These calculated values have been blurred a little, so none is exact

approximate HSE06 run on monoclinic HfO2 (space group P21/c), Sc-on-Hf substitution with N at a site normally held by O as its nearest neighbour (remark: the host may rearrange around N_O(+3)) finished: binding energy (attraction positive) for N_O(+3) + Sc_Hf(-1) → N_O–Sc_Hf(+2) = 1.32 eV
approximate HSE06 run on Hf0.5Zr0.5O2 in hafnia's polar orthorhombic form, with Hf and Zr in alternate (001) planes, Ti substituting for Hf directly beside the C_O substitutional defect finished: E_B (neutral) = 1.59 eV